Estimated by a model fitted to DFT

formula  theory  work of separation [J/m2]
GaF$_{3}$(01-12)/Zr$_{3}$GeO$_{8}$(001)  surrogate r2SCAN+rVV10  1.46